Surrogate-model predictions (not simulated directly).

We ran ML-r2SCAN+U and HSE06 on FeZr(PO4)2 [P21/m] and found that its clamped-ion dielectric permittivity ε(∞) is 3.01. We ran ML-r2SCAN+rVV10 on amorphous 67.4HfO$_{2}$–10.5Al$_{2}$O$_{3}$–16.3TiO$_{2}$–5.8La$_{2}$O$_{3}$ (mol%) (remark: a learned potential made the glass) and found that its ΔE$_{form}$ is -3.61 eV per atom. When a Nb-on-In antisite ($\mathrm{Nb_{In}}$) in InNbO$_{4}$ [I4$_{1}$/a] is calculated with ML-HSE06 (remark: further charges may be stable), the (+/0) level relative to the valence band maximum is 4.08 eV. When amorphous Ge19Sb46Te35 is calculated with ML-r²SCAN (remark: a learned potential made the glass), the ε(0) is 41.2. We ran ML-r2SCAN+rVV10 on GeV$_{2}$O$_{7}$ [Pa$\bar{3}$] and found that its bulk modulus K is 73 GPa. We ran ML-r2SCAN with HSE06 band edges on Si vacancy in CuInSiTe4 [I-4] (in the growth that favours it most) (remark: further charges may be stable) and found that its energy of defect formation with the Fermi level at the gap centre is 1.50 eV. When a neutral Ce vacancy ($\mathrm{V_{Ce}}$) in CeAgGe [Pmmn] (cerium-rich environment) is calculated with ML-r²SCAN, the formation energy E$_{f}$ is 3.38 eV. When Na$_{12}$Ni$_{8}$Cl$_{21}$F$_{7}$ [C2/c] (at 300 kelvin) is calculated with ML-r2SCAN+U, the isotope-pure lattice thermal conductivity (LTC) is 0.95 W/m-K. When ordered ZrGe$_{1.5}$Si$_{0.5}$ [Pmma] is calculated with ML-PBEsol, the room-temperature resistivity is 20.9 uOhm cm. When CuBTeSe(101) [Cc] is calculated with ML-r2SCAN+rVV10, the surface energy γ is 0.49 J m-2. We ran ML-r²SCAN on the ZrGe$_{2}$/ZnTe(001) contact and found that its interfacial energy is 0.28 J m-2. We ran ML-HSE06 on a Ti substitutional on Te ($\mathrm{Ti_{Te}}$) in LiAlTe$_{2}$ [I$\bar{4}$2d] (remark: further charges may be stable) and found that its (0/-) level relative to the valence band maximum is 1.93 eV.